{"compound": "InAlP2(110)/Lu interface", "method": "ML-DFT (r2SCAN)", "interface energy per unit area [J m⁻²]": -2.79}